Surrogate-model predictions

HfS3 (001) with a ZnSnF6 (01-12) overlayer was studied in estimated r2SCAN+rVV10, where its interfacial work of separation equals 0.2 J/m².